Estimates, from a fitted model

# ML-estimated formation energy [eV atom⁻¹]; ML-estimated melting temperature T_m [kelvin]; ML-estimated thermal conductivity [W/(m K)]
AsBr3Cl6: -0.45, 281, 0.95
PdCl: -0.47, 723, 5.7
Hg4N: 0.33, 504, 6.5
Ba2As2O7: -2.39, 1441, 2.01
LiIO2F2 (Pca21): -1.53, 570, 0.89
Y3NS3: -2.29, 1970, 2.86
RbYF4: -3.99, 1242, 2.52
BeFe2O4: -2.08, 1678, 9.9